Machine-learning estimates, not calculations

Calculations on Ti(0001) on MoO3(100) (molybdite structure) with ML-estimated r2SCAN+rVV10 (remark: this method failed a lab check: a work of adhesion's change between two substrates) yield an interfacial cleavage energy of 4.89 J m-2. With ML-estimated r2SCAN+rVV10, we obtain for C2/m CoGe(100) on I4/mcm CuAl2(101) a work of separation (WoS) of 2.83 J m-2. Calculations on C2/m Sr2Ru3O10(100) on Pm-3m ThTe(110) with ML-estimated r2SCAN+rVV10 yield a work of separation (WoS) of 4.53 J m-2. Calculations on P63/mcm Zr5Si3(0001) on P-3m1 HfTe2(0001) with ML-estimated r2SCAN+rVV10 yield a work of separation (WoS) of 1.56 J m-2. With ML-estimated r2SCAN+rVV10, we obtain for NiAs-type RhTe(10-10)/delafossite PtCoO2(11-20) a work of separation (WoS) of 1.19 J m-2. With ML-estimated r2SCAN+rVV10, we obtain for Pm-3m HfIr3(111) on P-62m Pd2Si(11-21) a work of separation (WoS) of 4.26 J m-2. With ML-estimated r2SCAN+rVV10, we obtain for hexagonal MoSe2(0001)/cubic NaCl(110) a work of separation (WoS) of 0.24 J m-2. Calculations on monoclinic Pt3Si(10-1)/Cu3Au-type NbIr3(100) with ML-estimated r2SCAN+rVV10 yield a work of separation (WoS) of 4.63 J m-2. Calculations on zircon-type NbBO4(110)/triclinic CaGe2O5(100) with ML-estimated r2SCAN+rVV10 yield a work of separation (WoS) of 1.02 J m-2. Calculations on cubic ZrRu(110)/hexagonal Mg(0001) with ML-estimated r2SCAN+rVV10 yield a work of separation (WoS) of 2.36 J m-2. Calculations on P63/mmc Mg(10-10) on Cmcm Hf3AlN(001) with ML-estimated r2SCAN+rVV10 yield a work of separation (WoS) of 2.24 J m-2. Calculations on TiAl3-type NbGa3(001)/A15 Nb3Au(111) with ML-estimated r2SCAN+rVV10 yield a work of separation (WoS) of 3.39 J m-2.